Approximate values from a learned model for possibly hypothetical materials.

MgHg2Ag3 (P2/c, #13) by ML-GGA-PBEsol -> total magnetic moment per atom 0.00 μB per atom
Ni3GaCu (Imma, #74) by ML-r²SCAN -> maximum Drude plasma frequency 4.9 eV
Mo3AgEr2K3O13 (P-1, #2) by ML-r²SCAN -> D_calc 5.1 g/cm3
Mg3NiAg (Fmmm) by ML-r²SCAN -> ωp,min 5.2 eV